- Rb2Bi4Se7 (space group P21/m): ML-r²SCAN Fröhlich coupling constant α for electrons 1.30
- Na2Ca(O2)2 (space group Immm, #71): ML-r²SCAN Fröhlich coupling constant α for electrons 3.9
- Ge2BiInS5 (space group Cmc2_1, #36): ML-r²SCAN+rVV10 and r²SCAN Fröhlich coupling constant α for electrons 1.11
- Ba2Sr2SiTe2 (space group I2_12_12_1, #24): ML-r²SCAN+rVV10 and r²SCAN Fröhlich coupling constant α for electrons 1.16